BaP3 in C2/m by ML-r²SCAN shifted to the HSE06 gap → E_onset (direct absorption, α = 10/μm) 2.3 eV